Properties predicted by machine learning for real and hypothetical materials (not simulated directly):

Compound; Symmetry; Theory; Intrinsic resistivity at 300 K [micro-ohm cm]
cubic TiPd3; Pm-3m, No. 221; ML-r²SCAN; 19.8
orthorhombic Sr3Sn4; Cmcm, No. 63; ML-r²SCAN; 87
hexagonal CaMg34B70; P6/m, No. 175; ML-PBEsol + SOC; 18.6
hexagonal LuNiPb; P-62m, No. 189; ML-r²SCAN; 32.7
tetragonal Ga3Si2Ge4Mo6; P4/mbm, No. 127; ML-GGA-PBEsol; 82
tetragonal SrIrAl; P4/nmm, No. 129; ML-r²SCAN; 25.7
orthorhombic Y3Ho10MnIn6Pt; Pmmn, No. 59; ML-GGA-PBEsol; 133
hexagonal ZrCrSi; P-62m, No. 189; ML-r²SCAN; 75
Hf2CAs; P63/mmc; ML-r²SCAN; 24.6
NaTa9Sn2C7; P-4; ML-r²SCAN; 43.5
rhombohedral AgPd3Te6; R3, No. 146; ML-GGA-PBEsol; 56
tetragonal TaCu2Pb4Au3O4; P-42m, No. 111; ML-r²SCAN; 40.5